{"formula": "Pt3Sn(111) in contact with HfO2(001) (baddeleyite structure)", "xc": "ML-r²SCAN+rVV10", "remark": "this method failed a lab check", "work of separation (WoS) [J m-2]": 1.14}
{"formula": "Ce(001) in contact with OsO2(110) (rutile type)", "xc": "ML-r²SCAN+rVV10", "remark": "this method failed a lab check", "work of separation (WoS) [J m-2]": 5.04}
{"formula": "Mg(0001) on KCl(001) (rock salt structure)", "xc": "ML-r²SCAN+rVV10", "remark": "this method failed a lab check", "work of separation (WoS) [J m-2]": 0.19}
{"formula": "Pt3Sn(111) in contact with ZrO2(111) (baddeleyite structure)", "xc": "ML-r²SCAN+rVV10", "remark": "this method failed a lab check", "work of separation (WoS) [J m-2]": 0.99}
{"formula": "Os(0001) in contact with Y2O3(110) (bixbyite type)", "xc": "ML-r²SCAN+rVV10", "remark": "this method failed a lab check", "work of separation (WoS) [J m-2]": 1.46}
{"formula": "Mo(110) in contact with NaTaO3(001) (orthorhombic perovskite type)", "xc": "ML-r²SCAN+rVV10", "remark": "this method failed a lab check", "work of separation (WoS) [J m-2]": 1.87}
{"formula": "Cu(111) in contact with TiSi(210) (FeB type)", "xc": "ML-r²SCAN+rVV10", "remark": "this method failed a lab check", "work of separation (WoS) [J m-2]": 3.00}
{"formula": "AgMg(110) in contact with Ta2O5(111) (B-type pentoxide type)", "xc": "ML-r²SCAN+rVV10", "remark": "this method failed a lab check", "work of separation (WoS) [J m-2]": 1.08}
{"formula": "Nb(110) in contact with W2C(111) (ζ-Fe2N type)", "xc": "ML-r²SCAN+rVV10", "remark": "this method failed a lab check", "work of separation (WoS) [J m-2]": 4.40}
{"formula": "TiAl(101) in contact with Ni2Si(100) (Co2Si type)", "xc": "ML-r²SCAN+rVV10", "remark": "this method failed a lab check", "work of separation (WoS) [J m-2]": 3.87}
{"formula": "Co(0001) on TiO2(110) (rutile structure)", "xc": "ML-r²SCAN+rVV10", "remark": "this method failed a lab check", "work of separation (WoS) [J m-2]": 1.41}
{"formula": "Cd(0001) in contact with LaAlO3(11−20) (rhombohedral perovskite type)", "xc": "ML-r²SCAN+rVV10", "remark": "this method failed a lab check", "work of separation (WoS) [J m-2]": 0.63}
{"formula": "Sr(111) in contact with MoN-ended MoN(11−20) (δ-MoN type)", "xc": "ML-r²SCAN+rVV10", "remark": "this method failed a lab check", "work of separation (WoS) [J m-2]": 2.18}
{"formula": "Re(0001) in contact with NbN(001) (rock salt type)", "xc": "ML-r²SCAN+rVV10", "remark": "this method failed a lab check", "work of separation (WoS) [J m-2]": 3.24}
{"formula": "Os(0001) in contact with RhSi(110) (FeSi type)", "xc": "ML-r²SCAN+rVV10", "remark": "this method failed a lab check", "work of separation (WoS) [J m-2]": 4.02}
{"formula": "Pt3Sn(111) on Li2SiO3(100) (lithium metasilicate structure)", "xc": "ML-r²SCAN+rVV10", "remark": "this method failed a lab check", "work of separation (WoS) [J m-2]": 0.61}
{"formula": "Rh(001) in contact with TaN(001) (rock salt structure)", "xc": "ML-r²SCAN+rVV10", "remark": "this method failed a lab check", "work of separation (WoS) [J m-2]": 4.44}
{"formula": "Mo(110) in contact with MoSi2(110) (molybdenum disilicide type)", "xc": "ML-r²SCAN+rVV10", "remark": "this method failed a lab check", "work of separation (WoS) [J m-2]": 4.92}
{"formula": "Cu(001) in contact with CaMoO4(001) (scheelite type)", "xc": "ML-r²SCAN+rVV10", "remark": "this method failed a lab check", "work of separation (WoS) [J m-2]": 0.70}
{"formula": "Au(001) in contact with Ta2O5(110) (B-type pentoxide type)", "xc": "ML-r²SCAN+rVV10", "remark": "this method failed a lab check", "work of separation (WoS) [J m-2]": 0.78}
{"formula": "Hf(0001) in contact with Si-ended Mo3Si(110) (A15 type)", "xc": "ML-r²SCAN+rVV10", "remark": "this method failed a lab check", "work of separation (WoS) [J m-2]": 4.20}
{"formula": "Al(111) in contact with Si-ended CoSi(111) (FeSi type)", "xc": "ML-r²SCAN+rVV10", "remark": "this method failed a lab check", "work of separation (WoS) [J m-2]": 2.78}
{"formula": "Li(110) in contact with Sc2O3(110) (bixbyite type)", "xc": "ML-r²SCAN+rVV10", "remark": "this method failed a lab check", "work of separation (WoS) [J m-2]": 1.16}
{"formula": "Al3Sc(111) in contact with YB6(111) (calcium hexaboride type)", "xc": "ML-r²SCAN+rVV10", "remark": "this method failed a lab check", "work of separation (WoS) [J m-2]": 1.78}
{"formula": "Sn(100) in contact with NbSi2(0001) (C40 type)", "xc": "ML-r²SCAN+rVV10", "remark": "this method failed a lab check", "work of separation (WoS) [J m-2]": 1.97}
{"formula": "Mg(0001) in contact with CaMoO4(001) (scheelite type)", "xc": "ML-r²SCAN+rVV10", "remark": "this method failed a lab check", "work of separation (WoS) [J m-2]": 0.88}
{"formula": "CuPd(110) on N-ended Ti3AlN(001) (antiperovskite structure)", "xc": "ML-r²SCAN+rVV10", "remark": "this method failed a lab check", "work of separation (WoS) [J m-2]": 3.39}
{"formula": "Rh(111) in contact with TiSi-ended Ti5Si3(0001) (Mn5Si3 type)", "xc": "ML-r²SCAN+rVV10", "remark": "this method failed a lab check", "work of separation (WoS) [J m-2]": 5.13}
{"formula": "Pd(111) in contact with ZrSi(111) (FeB type)", "xc": "ML-r²SCAN+rVV10", "remark": "this method failed a lab check", "work of separation (WoS) [J m-2]": 4.33}
{"formula": "Ru(0001) in contact with BaO-ended BaTiO3(001) (cubic perovskite type)", "xc": "ML-r²SCAN+rVV10", "remark": "this method failed a lab check", "work of separation (WoS) [J m-2]": 0.68}
{"formula": "Zn(0001) in contact with NaTaO3(001) (orthorhombic perovskite type)", "xc": "ML-r²SCAN+rVV10", "remark": "this method failed a lab check", "work of separation (WoS) [J m-2]": 0.53}
{"formula": "CoAl(110) in contact with HfGeO4(001) (scheelite type)", "xc": "ML-r²SCAN+rVV10", "remark": "this method failed a lab check", "work of separation (WoS) [J m-2]": 1.38}